# Surrogate-model predictions for known or invented materials

Crystal & Symmetry & Functional & Direction-averaged linear expansion coefficient α$_L$(300 K) computed with the r2SCAN functional [ppm/°C] \\
\hline
Ba$_3$Ni$_2$Se$_3$S$_2$ & P$\bar{6}$m2 & ML-r²SCAN, quasi-harmonic to first order & 15 \\
YScMg$_2$Au$_4$ & R$\bar{3}$m & ML-r²SCAN, quasi-harmonic to first order & 16 \\